Compound	Space group	System	Theory	Remark	Result
Sb3C	P-4m2	neutral Sb vacancy, Sb-rich	ML-r²SCAN	-	energy of formation 0.28 eV
Si2Te2BrCl	Cm	-	ML-r2SCAN+rVV10	-	formation energy per atom -0.48 eV atom⁻¹
Hf8ThN3	R-3m	-	ML-r²SCAN	-	intraband plasma frequency 3.00 eV
glassy Si15.3B13.1Zr7.1O64.5	-	-	ML-r2SCAN+rVV10	a learned potential made the glass	Young's modulus 55 GPa
glassy GeSbSe (atomic ratio Ge:Sb:Se = 9:20:71)	-	-	ML-r2SCAN with HSE06's shift	a learned potential made the glass; this method failed a lab check	estimated optical band gap E_g from the Tauc plot 1.43 eV
InAl4N5	Cmc21	-	ML-r²SCAN	-	estimated band gap E_g 3.29 eV
Rb3LaBi3BrO7	Pm-3m	-	ML-r2SCAN+rVV10	-	m_e* 0.40 m0
ZnTiSnSe4Cl2 (01-16)	P3m1	-	ML-r2SCAN+rVV10	-	surface energy 0.33 J/m^2
crystalline AuNb electrode on Al2O3	-	-	ML-r²SCAN	a learned potential made the glass	work per unit area to separate the interface without relaxation 2.23 J/m^2
Zr2Si (101) [I4/mcm] on CuGaSe2 (101) [I-42d]	-	-	ML-r2SCAN+rVV10	this method failed a lab check	W_sep 2.13 J/m^2
Al3GaAg4Se6S2 (010)	P-1	-	ML-r2SCAN+rVV10	-	IP 5.96 eV
K6Si10O23	Amm2	-	ML-PBE0	-	estimated band gap E_g 6.98 eV